Properties predicted by machine learning (not first-principles results)

crystal & space group & case & method & ionization energy [eV] \\
\hline
monoclinic Be$_2$F$_5$K & C2, #5 & (40-3) facet & ML-r²SCAN & 8.95 \\